Estimated by a model fitted to DFT

Li2O(110) (antifluorite structure) covered by Rh(111) by ML-predicted r2SCAN+rVV10 (remark: this method failed a lab check: a work of adhesion's change between two substrates) => interfacial work of separation 1.51 J/m²
NiSb2(010) (Pnnm) on Fe4N(100) (Pm-3m) by ML-predicted r2SCAN+rVV10 => interfacial work of separation 2.64 J/m²
Bi2Sn2O7(110) (Fd-3m) on InAs(110) (F-43m) by ML-predicted r2SCAN+rVV10 => interfacial work of separation 0.6 J/m²
Hf3Al3C5(0001) (P63/mmc) on RbH(110) (Fm-3m) by ML-predicted r2SCAN+rVV10 (remark: this method failed a lab check: work of separation) => interfacial work of separation 0.96 J/m²
FeSn(20-21) (P6/mmm) on AlP(110) (F-43m) by ML-predicted r2SCAN+rVV10 (remark: this method failed a lab check: work of separation) => interfacial work of separation 1.16 J/m²
Mo2N(101) (I41/amd) on PbSe(100) (Fm-3m) by ML-predicted r2SCAN+rVV10 (remark: this method failed a lab check: work of separation) => interfacial work of separation 2.57 J/m²
Mg(10-10) (P63/mmc) on Cu3Al(100) (Pmmn) by ML-predicted r2SCAN+rVV10 => interfacial work of separation 2.03 J/m²
P-421c Pd4S(110) on Cmcm ZrSi2(001) by ML-predicted r2SCAN+rVV10 => interfacial work of separation 4.18 J/m²